Machine-learning estimates, not calculations

According to ML-r2SCAN+rVV10, NbIr$_{3}$ (110) [Pm$\bar{3}$m]/NiGe (101) [Pnma] has a work of separation of 4.24 J/m². According to ML-r2SCAN+rVV10, Ir(111) on SrO-ended SrTiO3(001) (cubic perovskite structure) (remark: this method failed a lab check: a work of adhesion's change between two substrates) has a work of separation of 0.96 J/m². According to ML-r2SCAN+rVV10, BeSe (100) [F$\bar{4}$3m]/NaI (100) [Fm$\bar{3}$m] has a work of separation of 0.38 J/m². At the ML-r2SCAN+rVV10 level, TiAl (101) [P4/mmm]/VIr$_{3}$ (110) [Pm$\bar{3}$m] shows a work of separation of 5.09 J/m². According to ML-r2SCAN+rVV10, LaRh$_{2}$ (110) [Fd$\bar{3}$m]/SrRuO$_{3}$ (100) [Pnma] has a work of separation of 3.48 J/m². According to ML-r2SCAN+rVV10, Lu (0001) [P6$_{3}$/mmc]/Cu$_{3}$Au (111) [Pm$\bar{3}$m] has a work of separation of 3.48 J/m². According to ML-r2SCAN+rVV10, TiSi$_{2}$ (111) [Fddd]/HoTl (100) [Pm$\bar{3}$m] has a work of separation of 2.94 J/m². According to ML-r2SCAN+rVV10, NbGa$_{3}$ (001) [I4/mmm]/In$_{6}$S$_{7}$ (001) [P2$_{1}$/m] (remark: this method failed a lab check: work of separation) has a work of separation of 1.36 J/m². According to ML-r2SCAN+rVV10, Pm-3m NbIr3(100) on Cmcm TiSi2(001) has a work of separation of 4.99 J/m². At the ML-r2SCAN+rVV10 level, SiSe$_{2}$ (010) [Ibam]/LaSeF (10$\bar{1}$0) [P6$_{3}$/mmc] shows a work of separation of 0.31 J/m². At the ML-r2SCAN+rVV10 level, F-43m CdSe(110) on I41/amd LuPO4(100) shows a work of separation of 0.69 J/m². According to ML-r2SCAN+rVV10, Nb$_{3}$Au (100) [Pm$\bar{3}$n]/Al (111) [Fm$\bar{3}$m] has a work of separation of 3.41 J/m². According to ML-r2SCAN+rVV10, Sn (100) on an O-ended PdCoO$_{2}$ (0001) substrate (remark: this method has passed no lab check, and failed one on pairs that react) has a work of separation of 2.57 J/m². According to ML-r2SCAN+rVV10, RbCaF$_{3}$ (100) [Pm$\bar{3}$m]/BaTe (100) [Fm$\bar{3}$m] has a work of separation of 0.47 J/m². At the ML-r2SCAN+rVV10 level, SrPd$_{5}$ (10$\bar{1}$0) [P6/mmm]/Mo$_{2}$C (010) [Pbcn] shows a work of separation of 3.99 J/m². According to ML-r2SCAN+rVV10, Fe (110) on a Mo$_{5}$Si$_{3}$ (101) substrate (remark: this method has passed no lab check, and failed one on pairs that react) has a work of separation of 4.32 J/m². At the ML-r2SCAN+rVV10 level, 6H SiC (0001)B/BaPbO$_{3}$ (110) [Imma] shows a work of separation of 2.69 J/m². According to ML-r2SCAN+rVV10, P63/mmc V2GaC(0001) on I41/amd Sn(101) has a work of separation of 3.32 J/m². According to ML-r2SCAN+rVV10, Ti$_{5}$Se$_{4}$ (110) [I4/m]/SrMg$_{2}$N$_{2}$ (10$\bar{1}$1) [P$\bar{3}$m1] (remark: this method failed a lab check: work of separation) has a work of separation of 1.28 J/m². At the ML-r2SCAN+rVV10 level, Pm-3m CoGa(110) on R-3m RbLuSe2(11-20) (remark: this method failed a lab check: work of separation) shows a work of separation of 0.89 J/m². At the ML-r2SCAN+rVV10 level, Cu$_{6}$Sn$_{5}$ (100) [C2/c]/YNi$_{2}$ (110) [Fd$\bar{3}$m] shows a work of separation of 3 J/m². According to ML-r2SCAN+rVV10, I4/mmm Dy2O2Te(102) on Pnma MoO3(100) has a work of separation of 0.91 J/m². At the ML-r2SCAN+rVV10 level, Pd (111) on a Ti-ended Ti$_{3}$AlC$_{2}$ (0001) substrate (remark: this method has passed no lab check, and failed one on pairs that react) shows a work of separation of 5.59 J/m². According to ML-r2SCAN+rVV10, P42/mnm MoO2(100) on P63/mmc CuScO2(11-22) (remark: this method failed a lab check: work of separation) has a work of separation of 1.59 J/m². According to ML-r2SCAN+rVV10, Pm-3m KTaO3(100) on F-43m SiGe(110) has a work of separation of 0.7 J/m². According to ML-r2SCAN+rVV10, SrMg (110) [Pm$\bar{3}$m]/Pd (110) [Fm$\bar{3}$m] has a work of separation of 3.35 J/m². According to ML-r2SCAN+rVV10, YSi (111) [Cmcm]/YPtSb (110) [F$\bar{4}$3m] (remark: this method failed a lab check: work of separation) has a work of separation of 1.85 J/m². At the ML-r2SCAN+rVV10 level, P63/mmc Cr2AlC(0001) on P63/mmc Zr(10-11) shows a work of separation of 4.37 J/m². At the ML-r2SCAN+rVV10 level, Mo$_{5}$Ge$_{3}$ (100) [I4/mcm]/Rh (111) [Fm$\bar{3}$m] shows a work of separation of 3.45 J/m². According to ML-r2SCAN+rVV10, HfRu (111) [Pm$\bar{3}$m]/YGe$_{3}$ (001) [Cmcm] has a work of separation of 3.61 J/m². At the ML-r2SCAN+rVV10 level, NiAl (111) [Pm$\bar{3}$m]/BAs (111)A [F$\bar{4}$3m] (remark: this method failed a lab check: work of separation) shows a work of separation of 2.87 J/m². At the ML-r2SCAN+rVV10 level, P63mc AlN(11-20) on Pnma SrCaSi(001) shows a work of separation of 1.09 J/m².